Output of a DFT surrogate for possibly hypothetical materials (not simulated directly).

[ML-r²SCAN] TiPTe (Immm, no. 71): estimated E_g = 0.00 eV
[ML-r2SCAN+rVV10] WGa6Al7Sb6As7O (P1, no. 1): estimated E_g = 0.13 eV